Machine-learning estimates, not calculations

{"compound": "P4/mmm MnAl(001) on P63/mcm Zr5Al3C(0001)", "method": "ML-predicted r2SCAN+rVV10", "work of separation (WoS) [J/m^2]": 3.51}
{"compound": "PtS (100) [P42/mmc]/PbF2 (111) [Fm-3m]", "method": "ML-predicted r2SCAN+rVV10", "work of separation (WoS) [J/m^2]": 0.68}
{"compound": "Ti (0001) deposited on Al-terminated Ti3AlC2 (0001)", "method": "ML-predicted r2SCAN+rVV10", "remark": "this method has passed no lab check, and failed one on pairs that react", "interfacial cleavage energy [J/m^2]": 3.73}
{"compound": "Fm-3m MgSe(100) on F-43m CuI(100)", "method": "ML-predicted r2SCAN+rVV10", "work of separation (WoS) [J/m^2]": 0.33}
{"compound": "Co2FeSi (100) [Fm-3m]/Si (111) [Fd-3m]", "method": "ML-predicted r2SCAN+rVV10", "remark": "this method failed a lab check: work of separation", "work of separation (WoS) [J/m^2]": 3.4}
{"compound": "TiRe (100) [Pm-3m]/ZnSb2O6 (100) [P42/mnm]", "method": "ML-predicted r2SCAN+rVV10", "remark": "this method failed a lab check: work of separation", "work of separation (WoS) [J/m^2]": 4.22}
{"compound": "R-3m RbTmS2(10-11) on Fm-3m MgSe(100)", "method": "ML-predicted r2SCAN+rVV10", "work of separation (WoS) [J/m^2]": 0.34}
{"compound": "V3Ge (110) [Pm-3n]/Lu2Si2O7 (010) [C2/m]", "method": "ML-predicted r2SCAN+rVV10", "remark": "this method failed a lab check: work of separation", "work of separation (WoS) [J/m^2]": 2.09}
{"compound": "GaAs (110) [F-43m]/KNdS2 (0001) [R-3m]", "method": "ML-predicted r2SCAN+rVV10", "work of separation (WoS) [J/m^2]": 0.25}
{"compound": "P63/mmc Ru(0001) on P6/mmm HfB2(11-20)", "method": "ML-predicted r2SCAN+rVV10", "work of separation (WoS) [J/m^2]": 4.89}
{"compound": "Pm-3m Po(100) on P2/c YTaO4(001)", "method": "ML-predicted r2SCAN+rVV10", "remark": "this method failed a lab check: work of separation", "work of separation (WoS) [J/m^2]": 0.44}
{"compound": "LiGa (111) [Fd-3m]/Tc (0001) [P63/mmc]", "method": "ML-predicted r2SCAN+rVV10", "work of separation (WoS) [J/m^2]": 2.16}
{"compound": "Ag (111) deposited on MoC (10−10)", "method": "ML-predicted r2SCAN+rVV10", "remark": "this method has passed no lab check, and failed one on pairs that react", "interfacial cleavage energy [J/m^2]": 2.55}
{"compound": "P-3m1 TiSe2(0001) on I4/mmm Mn2Au(001)", "method": "ML-predicted r2SCAN+rVV10", "work of separation (WoS) [J/m^2]": 1.49}
{"compound": "P63/mmc Mg(0001) on R-3m TlBiTe2(0001)", "method": "ML-predicted r2SCAN+rVV10", "remark": "this method failed a lab check: work of separation", "work of separation (WoS) [J/m^2]": 0.4}
{"compound": "V (110) [Im-3m]/Ba2BiSbO6 (01-12) [R-3]", "method": "ML-predicted r2SCAN+rVV10", "remark": "this method failed a lab check: work of separation", "work of separation (WoS) [J/m^2]": 1.57}
{"compound": "ZnS (100) [F-43m]/BaSb2O6 (10-12) [P-31m]", "method": "ML-predicted r2SCAN+rVV10", "work of separation (WoS) [J/m^2]": 1.48}
{"compound": "Fm-3m LiI(110) on Pnma ThSe2(101)", "method": "ML-predicted r2SCAN+rVV10", "work of separation (WoS) [J/m^2]": 0.4}